Estimated by a model fitted to DFT

compound	space group	case	functional	result
wurtzite AlN	P63mc	Ga on Al's site next to interstitial Li	ML-predicted HSE06	E_bind (p-type limit, EF = Ev, energy cost of separating the pair) 0.08 eV
α-SnO	-	V_Sn-Si_Sn complex	ML-estimated HSE06	E_bind (neutral defects, energy cost of separating the pair) 0.5 eV
α-quartz GeO₂	-	Sc_Ge-Ca_Ge complex	ML-HSE06	E_bind (neutral defects, energy cost of separating the pair) 1.77 eV
wurtzite GaN	P6₃mc, no. 186	Beᵢ-Si_N complex	surrogate HSE06	E_bind (Si_N× + Beᵢ•• → (Si_N-Beᵢ)••, energy cost of separating the pair) 0.51 eV
cubic Y₂O₃	Ia3̄, no. 206	V_O-Mg_Y complex	ML-estimated HSE06	E_bind (Mg_Y′ + V_O× → (Mg_Y-V_O)′, energy cost of separating the pair) 0.12 eV
cubic BN	F4̄3m, no. 216	Feᵢ-Ga_B complex	ML-predicted HSE06	E_bind (Ga_B× + Feᵢ× → (Ga_B-Feᵢ)×, energy cost of separating the pair) 0.6 eV
baddeleyite-type HfO₂	-	Mnᵢ-Mg_Hf complex	estimated HSE06	E_bind (Mg_Hf′′ + Mnᵢ•• → (Mg_Hf-Mnᵢ)×, energy cost of separating the pair) 1.98 eV
Si2N2O	Cmc21	B on Si's site next to interstitial Cu	ML-predicted HSE06	E_bind (B_Si× + Cuᵢ• → (B_Si-Cuᵢ)•, energy cost of separating the pair) 1.89 eV
monoclinic ZrO2	P21/c	Be on Zr's site next to S on O's site	ML-estimated HSE06	E_bind (neutral defects, energy cost of separating the pair) 3.96 eV
beta-Si₃N₄	P6₃/m, no. 176	Zr_Si-P_Si complex	ML-HSE06	E_bind (n-type limit, EF = Ec, energy cost of separating the pair) -0.66 eV
monoclinic InGaZnO₄	P2/m, no. 10	Naᵢ-Fe_Ga complex, ordered alloy	ML-predicted HSE06	E_bind (Fe_Ga• + Naᵢ• → (Fe_Ga-Naᵢ)••, energy cost of separating the pair) -0.23 eV
MgO	Fm-3m	Ca on Mg's site next to interstitial H	ML-predicted HSE06	E_bind (p-type limit, EF = Ev, energy cost of separating the pair) 0.07 eV